Surrogate-model predictions

monoclinic HfO$_{2}$, calcium–iron defect pair (Ca$_{Hf}$–Fe$_{i}$) by ML-HSE (remark: shallow levels aren't counted) => trap level E$_{t}$ − E$_{v}$ (0/-1) 2.9 eV
3C-SiC, v$_{C}$-mediated Zn$_{C}$ diffusion, doubly negative by ML-predicted r²SCAN => migration barrier 5.09 eV
anatase TiO$_{2}$ (I4$_{1}$/amd, #141), zinc–fluorine defect pair (Zn$_{Ti}$–F$_{i}$) by estimated HSE => association energy (positive if bound) for neutral pair from neutral constituents 0.76 eV
Si, migration of the niobium interstitial, singly positive by ML-r²SCAN => migration barrier 2.02 eV
ordered Hf$_{0.5}$Zr$_{0.5}$O$_{2}$ (Pc, #7), nitrogen–cobalt defect pair (N$_{O}$–Co$_{i}$), ordered alloy by ML-predicted HSE => association energy (positive if bound) for (N$_{O}$–Co$_{i}$)$^{-2}$ formed from N$_{O}^{-1}$ + Co$_{i}^{-1}$ 0.18 eV
GaN, calcium–sodium defect pair (CaGa–NaGa) by ML-predicted HSE => association energy (positive if bound) for (Ca$_{Ga}$–Na$_{Ga}$)$^{-2}$ formed from Ca$_{Ga}^{-1}$ + Na$_{Ga}^{-1}$ -0.13 eV
C (Fd-3m), Se on C's site next to interstitial Cr by ML-estimated HSE => association energy (positive if bound) for (Se$_{C}$–Cr$_{i}$)$^{+1}$ formed from Se$_{C}^{0}$ + Cr$_{i}^{+1}$ 2.02 eV
beta-Si3N4 (P63/m), P on N's site next to Sn on Si's site by ML-HSE (remark: shallow levels aren't counted) => trap depth E$_{c}$ − E$_{t}$ (+3/+2) 5.39 eV
sinoite (Si$_{2}$N$_{2}$O), tellurium–vacancy defect pair (TeO–VSi) by surrogate HSE (remark: shallow levels aren't counted) => trap level E$_{t}$ − E$_{v}$ (0/-1) 3.33 eV
AlN, arsenic–boron defect pair (AsN–BAl) by surrogate HSE => association energy (positive if bound) for (As$_{N}$–B$_{Al}$)$^{+3}$ formed from As$_{N}^{+2}$ + B$_{Al}^{+1}$ 2.03 eV
zinc-blende Si$_{0.5}$Ge$_{0.5}$, vacancy–carbon defect pair (v$_{Si}$–C$_{i}$), ordered alloy by estimated HSE => association energy (positive if bound) for (v$_{Si}$–C$_{i}$)$^{+1}$ formed from v$_{Si}^{0}$ + C$_{i}^{+1}$ 2.42 eV
ZnO, carbon–iron defect pair (CO–FeZn) by ML-predicted HSE => association energy (positive if bound) for (C$_{O}$–Fe$_{Zn}$)$^{+2}$ formed from C$_{O}^{+1}$ + Fe$_{Zn}^{+1}$ 0.92 eV
GaAs, zinc–cobalt defect pair (Zn$_{Ga}$–Co$_{i}$) by ML-predicted HSE => association energy (positive if bound) for (Zn$_{Ga}$–Co$_{i}$)$^{0}$ formed from Zn$_{Ga}^{-1}$ + Co$_{i}^{+1}$ 0.45 eV
MgO (Fm-3m), vacancy of Mg next to interstitial Ni by ML-estimated HSE => association energy (positive if bound) for neutral pair from neutral constituents 7.87 eV
θ-Al$_{2}$O$_{3}$, migration of the nitrogen interstitial, triply positive by estimated r²SCAN => migration barrier 1.21 eV
baddeleyite (ZrO$_{2}$), indium–nitrogen defect pair (In$_{Zr}$–N$_{i}$) by estimated HSE => association energy (positive if bound) for (In$_{Zr}$–N$_{i}$)$^{+1}$ formed from In$_{Zr}^{-1}$ + N$_{i}^{+2}$ 0.82 eV